Estimates, from a fitted model

# ML-estimated Debye temperature [kelvins]; ML-estimated highest optical phonon frequency [cm⁻¹]; ML-estimated formation enthalpy [eV/atom]; ML-estimated Young's modulus [GPa]
O₇RbSi₂V: 460 1173 -2.79 103
K0.855Rb0.095Ni1.86Se2: 200 267 -0.63 43.9
Ba₀.₈₅Ir₄As₇.₂P₄.₈: 340 424 -0.63 199
Lu₀.₇Sc₀.₃MnSi: 360 367 -0.64 170
MgPbPd₂: 190 228 -0.54 73
LuPtSi: 270 344 -1.20 176
Cd₂Si: 270 208 0.02 83
Fe₂.₆₄GeTe₁.₂Se₀.₈: 220 304 -0.21 65
CrSb₀.₈₅P₀.₁₅: 330 319 -0.12 139
CuH₄Pb₂C₆N₆O₈: 270 3160 -0.64 36.6
Ta0.8Zr0.2: 230 192 -0.03 138
Ru₃SnTi₅: 400 331 -0.59 202
Nb4Ga12Fe: 380 295 -0.31 194
Co₁.₁₇₅Ru₀.₀₇₅Ge: 420 333 -0.21 222
Ni₃Pr₇: 170 158 -0.22 36.4
GeTa₄Zn: 330 311 -0.26 283